Values estimated by a neural network (not calculations)

rhombohedral Bi₂I₂SeTe [R3m, #160] by ML-r2SCAN+rVV10 shifted to the HSE06 gap → birefringence at 589 nm 0.42
orthorhombic As₂LaPd₅Rb₂ [Cmcm, #63] by ML-r2SCAN meta-GGA → interband ε2 (1.5 eV) 11.6
hexagonal Al₃Mg₂Pt [P6₃/mmc, #194] by ML-r2SCAN meta-GGA → daylight through a 10 nm film 14.3 %
tetragonal BiMg₂ [I4/mmm, #139] by ML-r2SCAN+rVV10 → states at Fermi level 0.238 per eV per atom
RbKNaTlF6 [P21/c] by ML-r2SCAN shifted to the HSE06 gap → refractive index at 589 nm 1.47
rhombohedral Cl₆CsK₂Pu [R3, #146] by ML-r2SCAN+U+rVV10 → estimated least direct gap 2.05 eV
tetragonal Ni₅TiZn [P4/mmm, #123] by ML-r2SCAN meta-GGA → Poisson ratio 0.311
trigonal K₆OPo₂ [P3̄m1, #164], (101̄1) surface plane, from the bulk band edges by ML-r2SCAN meta-GGA → electron affinity 1.03 eV